ML estimates for possibly hypothetical materials

crystal, symmetry, case, theory, remark, result
Y5GeTe4, I4/m, (310) surface, ML-DFT (r2SCAN), -, γ_surf 0.52 J m⁻²
"(Al,Bi)Ox-inserted amorphous SiO2/HfO2 (inserted cations: 50% Al, 50% Bi)", -, -, ML-DFT (r2SCAN), a learned potential made the glass; this method failed a lab check; the HfO2 is largely crystalline, gate threshold voltage shift -0.355 V